Estimated by a model fitted to DFT

zinc-blende GaAs, Ge on Ga's site next to N on As's site; ML-estimated HSE06; binding energy (positive if they attract) (Fermi level at the valence band's top) -0.2 eV
4H-SiC, Ti at a Si site beside C at a Si site; ML-estimated HSE06; energy released by the reaction C_Si(0) + Ti_Si(0) → C_Si–Ti_Si(0) 0.07 eV
α-Al2O3, vacancy-mediated S_O (V_O partner) with charge -2; estimated r2SCAN; migration enthalpy 5.25 eV
wurtzite AlN, Zn at a site normally held by Al and P occupying one N site side by side; ML-predicted HSE06; charge-neutral pair binding energy 1.25 eV
C, Ti substituting C and migrating via a C vacancy in the 0 charge state, diamond-cubic; ML-predicted r2SCAN; migration barrier 8.35 eV
rock-salt MgO, single C interstitial as a nearest neighbour of one Y atom in place of a host Mg atom; surrogate HSE06; binding energy at E_F = the conduction band's bottom 1.57 eV
alpha-quartz GeO2 (space group P3121), Li_Ge-Fe_i pair; ML-predicted HSE06; binding energy of the -1 complex 3.77 eV
GaSb (space group F-43m), +1 state of vacancy-mediated Li_Ga (V_Ga partner), zinc-blende; ML-predicted r2SCAN; activation energy for migration 1.25 eV
LaAlO3 (space group R-3c), diffusing Fe interstitials in charge state 0, rhombohedral; surrogate r2SCAN; energy barrier for diffusion (excluding formation) 1.34 eV
bixbyite In2O3, Nb on In's site next to Zr on In's site; ML-predicted HSE06; binding energy, neutral complex from neutral partners -0.56 eV
monoclinic HfO2, extra Na atom between lattice sites immediately neighbouring Ta occupying one Hf site; ML-HSE06 (remark: shallow levels aren't counted); +2/+1 ionization level above the VBM 4.25 eV
2H-WS2 (space group P63/mmc), nearest-neighbour pair of a single C atom replacing W and one Na atom in place of a host W atom; ML-HSE06 (remark: shallow levels aren't counted); 0/-1 transition level relative to the CBM (downward) 1.42 eV
tetragonal SrTiO3 (space group I4/mcm), Sr_O substitution next to zinc substituting for strontium; ML-predicted HSE06; fixed-charge binding energy (q = +2) 1.62 eV
ZrO2, interstitial Te with charge +6, monoclinic; ML-predicted HSE06; migration barrier 2.59 eV
diamond cubic Si (space group Fd-3m), In on Si's site next to Zn on Si's site; ML-estimated HSE06; binding energy, neutral complex from neutral partners 1.47 eV
Ge-I, one S atom in place of a host Ge atom as a nearest neighbour of a single F atom replacing Ge; estimated HSE06; binding energy of the neutral pair 2.13 eV